Machine-learning estimates, not calculations

When P6/mmm TaB2(10-11) on P63mc CdSe(0001)B is calculated with ML-r2SCAN+rVV10 (remark: this method failed a lab check: work of separation), the ideal work of separation is 0.96 J m⁻².
When Be(0001) on Sn-ended SrSnO3(010) (orthorhombic perovskite structure) is calculated with ML-r2SCAN+rVV10 (remark: this method failed a lab check: a work of adhesion's change between two substrates), the ideal work of separation is 2.36 J m⁻².
We ran ML-r2SCAN+rVV10 on RbI (100) [Fm-3m] deposited on Ca4Bi2O (001) [I4/mmm] and found that its ideal work of separation is 0.23 J m⁻².
When Th (111) [Fm-3m] deposited on BaB2Se6 (001) [Cmce] is calculated with ML-r2SCAN+rVV10 (remark: this method failed a lab check: work of separation), the ideal work of separation is 2.6 J m⁻².
When LiTl (100) [Pm-3m] deposited on Nb3Te (100) [Pm-3n] is calculated with ML-r2SCAN+rVV10, the ideal work of separation is 2.1 J m⁻².
We ran ML-r2SCAN+rVV10 on MnAl (001) [P4/mmm] deposited on ZrGe2 (001) [Cmcm] and found that its ideal work of separation is 3.07 J m⁻².
When ZrH2 (112) [I4/mmm] deposited on FeRh (100) [Pm-3m] is calculated with ML-r2SCAN+rVV10, the ideal work of separation is 2.97 J m⁻².
We ran ML-r2SCAN+rVV10 on LaNi2 (111) [Fd-3m] deposited on KCl (110) [Fm-3m] (remark: this method failed a lab check: work of separation) and found that its ideal work of separation is 0.43 J m⁻².
We ran ML-r2SCAN+rVV10 on P63/mmc MoSe2(0001) on P4bm Ba2TiSi2O8(100) and found that its ideal work of separation is 0.27 J m⁻².
We ran ML-r2SCAN+rVV10 on Ti5Te4 (110) [I4/m] deposited on Mg2PN3 (100) [Cmc21] (remark: this method failed a lab check: work of separation) and found that its ideal work of separation is 0.98 J m⁻².
We ran ML-r2SCAN+rVV10 on KF (100) [Fm-3m] deposited on MgTiO3 (01-12) [R-3] and found that its ideal work of separation is 1.18 J m⁻².
When TaSi2 (10-11) [P6422] deposited on BaI2 (001) [Pnma] is calculated with ML-r2SCAN+rVV10 (remark: this method failed a lab check: work of separation), the ideal work of separation is 0.51 J m⁻².
When Mg2NF (101) [I41/amd] deposited on MnTe (0001) [P63/mmc] is calculated with ML-r2SCAN+rVV10, the ideal work of separation is 0.47 J m⁻².
When Ca3Ti2O7 (110) [Cmc21] deposited on ZnSe (110) [F-43m] is calculated with ML-r2SCAN+rVV10, the ideal work of separation is 0.64 J m⁻².
We ran ML-r2SCAN+rVV10 on P4/mmm TiAlN2(001) [rock salt (100)] on R-3c Ti2O3(11-20) and found that its ideal work of separation is 2.71 J m⁻².
We ran ML-r2SCAN+rVV10 on Pd13Te3 (100) [Fd-3m] deposited on NbN (10-10) [P-6m2] and found that its ideal work of separation is 1.91 J m⁻².